K3LaH6 has an ML-estimated enthalpy of formation from the elements of -0.35 eV/atom at room temperature. SrLa2ZnO5 (#140) has an ML-estimated E_g of 4.51 electron volts at room temperature.